Machine-learning estimates for real and hypothetical materials (not first-principles results)

When Li2AlInTe4(100) surface (P21) is calculated with ML-r²SCAN, the surface formation energy is 0.30 J/m².

We ran ML-r²SCAN+rVV10 with HSE06 band edges on Pmmn Cu3Al(100) on I4/mmm Rb2HgO2(001) (remark: this method failed a lab check) and found that its Schottky barrier Φ_n is 2.70 eV.

We ran ML-r²SCAN on Hf4Sc4TeSe3S3 (I-4) and found that its G is 57 GPa.

When NaSeO2·3H2O (P-1) is calculated with ML-r²SCAN+rVV10, the effective mass (holes) is 7.7 m0.

When K replacing Ba in Ba2OTe (P4/nmm) is calculated with ML-r²SCAN+rVV10 with HSE06 band edges (remark: further charges may be stable), the E(0/−) - E_VBM is 0.27 eV.

We ran ML-r²SCAN+rVV10 on the (001) surface of C8H16 (P21/c) and found that its ionization potential is 6.94 eV.

We ran ML-r²SCAN on amorphous indium tungsten zinc oxide (W/(In+W+Zn) = 0.23, Zn/(In+W+Zn) = 0.11) (remark: a learned potential made the glass) and found that its total dielectric constant (electronic + ionic) is 16.5.

When CaSnxGe1−xO3 (x = 0.5)/CaTiO3 grown on AgNbO3(001) is calculated with an ML model of a dielectric-dependent hybrid+SOC (remark: this method failed a lab check), the CBO (CaTiO3 relative to CaSn0.5Ge0.5O3) is -0.14 eV.

We ran ML-r²SCAN on amorphous zinc aluminum tantalum oxide (Al/(Zn+Al+Ta) = 0.15, Ta/(Zn+Al+Ta) = 0.1) (remark: a learned potential made the glass) and found that its estimated E_g (with band tails) is 2.85 eV.

We ran ML-RPBE on ZnSn2SiO5(010) surface (P1) and found that its DFT (RPBE) adsorption energy for H* is 0.56 eV.

We ran ML-r²SCAN on Sc2CrO6 (I-42m) (remark: without LO-TO splitting) and found that its highest phonon wavenumber at q = 0 (without LO–TO splitting) is 950 cm^-1.

We ran ML-r²SCAN, quasi-harmonic to first order on Ca4Hf10Si10Ag3 (Pm-3n) and found that its r2SCAN-calculated average linear thermal expansivity at T = 300 K is 8.8 ppm/°C.

We ran ML-r²SCAN+rVV10 on amorphous Ni55Ta45 oxynitride with 49% N (remark: a learned potential made the glass) and found that its ρ is 7.98 g/cm3.

When YPaO4 (R-3m) (absolute temperature 300 K) is calculated with ML-r²SCAN, the phonon thermal conductivity of the isotopically pure crystal is 10.1 W/m·K.

When interstitial H in In3GaAs4 (P-43m) (in the growth that favours it most) is calculated with ML-r²SCAN+rVV10 with HSE06 band edges (remark: further charges may be stable), the formation energy ΔE_f with the Fermi level at the center of the bandgap is 1.52 eV.

We ran ML-r²SCAN on MgSeO3·3H2O (P213) and found that its bulk elastic modulus is 36.8 GPa.